- SiMgBHfON glass (30.3 at.% Si, 3 at.% Mg, 1.8 at.% B, 1.8 at.% Hf, 49.2 at.% O and 13.9 at.% N): ML-r²SCAN+rVV10 (remark: a learned potential made the glass) density ρ 2.82 g/cm3
- Pb(111)/GeO₂(110) (rutile structure) interface: ML-r²SCAN+rVV10 with HSE06 band edges electron injection barrier 0.34 eV